Machine-learning estimates, not calculations

According to ML-predicted HSE06, the nearest-neighbour configuration of I occupying one O site and Zr occupying one Hf site in m-HfO2 (remark: shallow levels aren't counted) has a +7/+5 transition level relative to the CBM (downward) of 5.45 eV. At the ML-HSE06 level, a nearest-neighbor pair of silicon in place of one gallium atom and potassium on the gallium site in zinc-blende GaAs (remark: shallow levels aren't counted) shows a depth of the +1/0 level below the CBM of 1.11 eV. At the estimated HSE06 level, B occupying one Al site with Sb occupying one Al site as its nearest neighbour in w-AlN (remark: shallow levels aren't counted) shows a CBM-referenced depth of ε(+2/0) of 2.17 eV. At the ML-HSE06 level, a nearest-neighbor pair of Fe replacing a Ga atom and substitutional Cu on the In sublattice in CuAu-I ordered InGaAs2 (space group P-4m2) (an ordered alloy) (remark: shallow levels aren't counted) shows a -1/-2 transition level relative to the CBM (downward) of 0.16 eV. At the estimated HSE06 level, the Ge_Al-S_O complex in sapphire (Al2O3) (remark: shallow levels aren't counted) shows a ε(+1/-1) measured down from the conduction band edge of 2.56 eV. According to ML-estimated HSE06, a complex of a Cl interstitial and an extra, interstitial Cr atom in rutile SnO2 (remark: shallow levels aren't counted) has a +2/+1 thermodynamic level below the CBM of 0.76 eV. According to ML-predicted HSE06, In substituting for Hf with In at a site normally held by Si as its nearest neighbour in hafnon, HfSiO4 (remark: shallow levels aren't counted) has a ε(-1/-2) measured down from the conduction band edge of 5.9 eV. At the ML-predicted HSE06 level, one Sn atom in place of a host Sc atom with interstitial Fe as its nearest neighbour in cubic Sc2O3 (space group Ia-3) (remark: shallow levels aren't counted) shows a distance of the 0/-1 level below the conduction band of 1.24 eV. According to ML-estimated HSE06, the first-neighbour pair formed by a single C interstitial and one Al atom in place of a host W atom in bulk 2H-WS2 (remark: shallow levels aren't counted) has a distance of the +1/-1 level below the conduction band of 1.46 eV. According to surrogate HSE06, B at a site normally held by C with Hf at a site normally held by C as its nearest neighbour in cubic diamond (C) (remark: shallow levels aren't counted) has a depth of the 0/-1 level below the CBM of 2.15 eV. According to surrogate HSE06, a complex of Cd replacing a Ga atom and a Ta atom occupying a Ga site in wurtzite GaN (space group P63mc) (remark: shallow levels aren't counted) has a +1/0 thermodynamic level below the CBM of 0.26 eV. At the surrogate HSE06 level, Lu at a site normally held by Mo as a nearest neighbour of substitutional P on the S site in bulk 2H-MoS2 (remark: shallow levels aren't counted) shows a ε(0/-1) measured down from the conduction band edge of 1.18 eV. According to ML-HSE06, one Li atom in an interstitial position and F substituting for O on neighbouring sites in bixbyite Y2O3 (remark: shallow levels aren't counted) has a +2/0 thermodynamic level below the CBM of 1.04 eV. At the ML-estimated HSE06 level, the Co_i-Fe_i pair in silicon (remark: shallow levels aren't counted) shows an energy of the +1/0 transition below the conduction band bottom of 0.12 eV. According to surrogate HSE06, the Cr_i-Ni_i pair in 4H-SiC (remark: shallow levels aren't counted) has a ε(+1/0) measured down from the conduction band edge of 0.97 eV. At the surrogate HSE06 level, Mn at an interstitial site in the first coordination shell of a single Y atom replacing Zn in ZnTe (space group F-43m) (remark: shallow levels aren't counted) shows a transition level below conduction band (+2/+1) of 1.06 eV. At the surrogate HSE06 level, the I_P-S_P pair in zinc-blende InP (space group F-43m) (remark: shallow levels aren't counted) shows a depth of the +3/+1 level below the CBM of 0.4 eV. At the ML-HSE06 level, Re at a site normally held by La and one Cu atom in place of a host La atom side by side in hexagonal La2O3 (remark: shallow levels aren't counted) shows a transition level below conduction band (0/-1) of 1.87 eV. At the estimated HSE06 level, In on Zn's site next to Zr on Zn's site in zinc-blende ZnS (space group F-43m) (remark: shallow levels aren't counted) shows a E_C − ε(+3/+1) of 1.54 eV. According to surrogate HSE06, a Re_In substitution next to interstitial O in bixbyite In2O3 (space group Ia-3) (remark: shallow levels aren't counted) has a transition level below conduction band (+2/+1) of 0.82 eV. At the estimated HSE06 level, Fe on Hf's site next to La on Zr's site in HfZrO4 (space group Pc) (an ordered alloy) (remark: shallow levels aren't counted) shows a CBM-referenced depth of ε(-1/-2) of 4.14 eV. According to surrogate HSE06, a complex of a Ge atom occupying a Ti site and a Mg atom occupying a Ti site in tetragonal SrTiO3 (remark: shallow levels aren't counted) has a transition level below conduction band (0/-2) of 2.6 eV. At the ML-predicted HSE06 level, a nearest-neighbor pair of Sr at a Ge site and Sb at a Ge site in rutile GeO2 (space group P42/mnm) (remark: shallow levels aren't counted) shows an energy of the +1/0 transition below the conduction band bottom of 2.91 eV. At the ML-HSE06 level, the nearest-neighbour pair of a single Fe atom replacing Ga and substitutional Na on the Zn site in crystalline InGaZnO4, with Ga and Zn ordered in rows (remark: shallow levels aren't counted) shows a charge transition level (0/-1) below the conduction band minimum of 2.16 eV.